Surrogate-model predictions

[ML-predicted r²SCAN+rVV10] film of P2/c MgWO4(010) on P63/mmc BaNiO3(11-20): work of separation = 1.15 J/m²
[ML-predicted r²SCAN+rVV10] film of F-43m GaN(100) on P4/nmm AcOBr(001): work of separation = 1.57 J/m²
[ML-predicted r²SCAN+rVV10] Cmcm BaPd(111) on Fm-3m Rh2P(111): work of separation = 1.9 J/m²
[ML-predicted r²SCAN+rVV10] film of P-3m1 BaMg2P2(0001) on I4/m Ba2CaWO6(101): work of separation = 1.36 J/m²
[ML-predicted r²SCAN+rVV10] film of C2/c LiTa3O8(010) on P212121 ZnO2H2(001): work of separation = 1.59 J/m²
[ML-predicted r²SCAN+rVV10] film of Pmmn Cu3Sn(001) on P63/mmc Tb(0001): work of separation = 2.86 J/m²
[ML-predicted r²SCAN+rVV10] film of Fm-3m NiSi2(110) on Fm-3m Na2O(110) (remark: this method failed a lab check: work of separation): work of separation = 1.81 J/m²
[ML-predicted r²SCAN+rVV10] P63/mcm Ti5Si3(10-10) on R-3c IrF3(10-14) (remark: this method failed a lab check: work of separation): work of separation = 5.31 J/m²
[ML-predicted r²SCAN+rVV10] C2/m TiO(001) on P-3m1 BaMg2Sb2(0001) (remark: this method failed a lab check: work of separation): work of separation = 1.2 J/m²
[ML-predicted r²SCAN+rVV10] film of P21/c XeF3(11-1) on Fm-3m PbSe(100): work of separation = 1.52 J/m²
[ML-predicted r²SCAN+rVV10] Al(001) coating on Mo2N(100) (anti-anatase structure) (remark: this method has passed no lab check, and failed one on pairs that react): work of separation = 2.86 J/m²
[ML-predicted r²SCAN+rVV10] film of P63/mmc Zn(0001) on Fm-3m ErSb(100): work of separation = 1.13 J/m²